Machine-learning estimates, not calculations

Formula; Space group; System; Functional; Remark; Result
α-quartz SiO2; -; Li on the Si sublattice immediately neighbouring interstitial F; ML-estimated HSE06; shallow levels aren't counted; transition level above valence band (-3/-4) 5.18 eV
anatase (TiO2); -; single Se atom replacing O and Y substituting for Ti on neighbouring sites; surrogate HSE06; shallow levels aren't counted; transition level above valence band (+5/+3) 1.43 eV
3C-SiC; F-43m; B in place of one C atom next to a Sc atom occupying a Si site; estimated HSE06; shallow levels aren't counted; transition level above valence band (+1/0) 0.12 eV
baddeleyite (ZrO2); -; Ag on the Zr site paired with W in place of one Zr atom; ML-estimated HSE06; shallow levels aren't counted; energy of the 0/-1 transition above the valence band top 1.55 eV
cubic In2O3; -; complex of an interstitial H atom and the N interstitial at nearest-neighbour separation; ML-predicted HSE06; shallow levels aren't counted; thermodynamic charge transition level (+3/+2) from the valence band 0.81 eV
zinc-blende GaP; F-43m; substitutional Si on the P sublattice beside C replacing a P atom; ML-predicted HSE06; shallow levels aren't counted; energy of the 0/-2 transition above the valence band top 0.25 eV
rhombohedral perovskite LaAlO3; -; Sn on the Al site beside a N_O substitution; ML-predicted HSE06; shallow levels aren't counted; transition level for +2/+1 relative to the VBM 1.13 eV
diamond cubic Si; -; one Cl atom in an interstitial position next to substitutional Au on the Si site; surrogate HSE06; shallow levels aren't counted; thermodynamic charge transition level (+2/+1) from the valence band 0.01 eV
monoclinic HfO2; P21/c; Ba on Hf's site next to interstitial vanadium (V, which isn't a vacancy); estimated HSE06; shallow levels aren't counted; (-2/-3) thermodynamic transition level above the valence band edge 5.33 eV
hafnon (HfSiO4); -; first-neighbour pair formed by Fe occupying one Si site and Mg occupying one Hf site; ML-HSE06; shallow levels aren't counted; ε(-1/-2) − E_V 1.91 eV
HfZrO4; Pc; Ca_Hf-Ga_Hf pair, an ordered alloy; ML-estimated HSE06; shallow levels aren't counted; transition level above valence band (+1/0) 0.72 eV
α-Al2O3; R-3c; vacant Al site adjacent to C substituting for O; estimated HSE06; shallow levels aren't counted; -1/-3 level, VBM-referenced 4.65 eV
β-Si3N4; -; S occupying one N site and a single Hf atom replacing Si side by side; ML-HSE06; shallow levels aren't counted; transition level above valence band (-2/-3) 5.37 eV